Task: estimate the ML-r2SCAN+rVV10 result for amorphous 61.3In₂O₃-29MgO-9.7SnO₂ (mol%) (remark: a learned potential made the glass).
Answer: modulus of elasticity 113 GPa

Q: What does ML-r2SCAN give for Zr₆₁W₂₉Al₁₀ amorphous alloy (remark: a learned potential made the glass; the modulus is about 15% above a fully relaxed glass's)?
A: The modulus of elasticity is 94 GPa.

Q: What does ML-r2SCAN give for a-Ti₅₃B₄₇ (remark: a learned potential made the glass; the modulus is about 15% above a fully relaxed glass's)?
A: The modulus of elasticity is 219 GPa.

Task: estimate the ML-r2SCAN+rVV10 result for amorphous 58SiO₂-23.5Y₂O₃-18.5GeO₂ (mol%) (remark: a learned potential made the glass).
Answer: modulus of elasticity 85 GPa